Within ML-r²SCAN, VCoPd2 (I4/mmm) is found to have a Curie–Weiss temperature of -1103 K. monoclinic Rh₉InZr₂ (#6) was studied in ML-r²SCAN, where its real part ε_1 of the complex permittivity for 633 nm light equals -8.4. Within ML-r²SCAN, LaCu2Pd2 (C2/m) is found to have a v_l of 4.00 km/s. orthorhombic Nb₃Sb₆PdPt₂ (#63) was studied in ML-r²SCAN, where its free-carrier plasma energy without interband screening equals 2.65 eV. monoclinic Ga₃MgHo₃Rb₆Br₂₆ (#12) was studied in ML-r2SCAN+rVV10 shifted to the HSE06 gap, where its Abbe number (ν_d) equals 27.0. orthorhombic PbTlCsF₆ (#74) was studied in ML-r²SCAN, where its r2SCAN gap without SOC equals 2.47 eV. Within ML-r2SCAN+U, tetragonal Mn₃Mg₆La₃O₂₂ (#111) is found to have a log-log slope of magnetic moment versus volume of 0.47. monoclinic Mo₂GdSbO₉ (#15) was studied in ML-r²SCAN, where its hole DOS effective mass equals 8.6 m_0. monoclinic AlCoF₆ (#5) was studied in ML-r2SCAN+U, where its spontaneous magnetization equals 0.003 T. Within ML-r²SCAN, Lu5Cu4Zr10N20 (C2/m) is found to have a volume per atom of 12.9 Å3/atom. Within ML-r²SCAN, cubic Cu₃Li₂F₈ (#212) is found to have a spontaneous magnetization of 0.168 T. orthorhombic Ir₈Ni₇Ga₄Sc₃Ca₄ (#71) was studied in ML-r²SCAN, where its Fermi-level DOS including spin-orbit effects equals 0.547 per eV per atom. monoclinic Os₆Co₉Sc₅Zr₄ (#8) was studied in ML-r²SCAN, where its stiffness coefficient c66 equals 63.3 GPa. Zr6Ag5Ir (Immm) was studied in ML-r²SCAN, where its CIE L* equals 76.9. orthorhombic InScY (#44) was studied in ML-r²SCAN (remark: probably metallic, and in good metals electrons carry most of the heat), where its κ_min equals 0.608 W/(m·K). the In₀.₆₈₇₅Al₀.₃₁₂₅P/Ge heterojunction on In₀.₀₆₂₅Al₀.₉₃₇₅As(001) was studied in ML-HSE06+SOC, where its predicted energy gap of Ge equals 0.636 eV.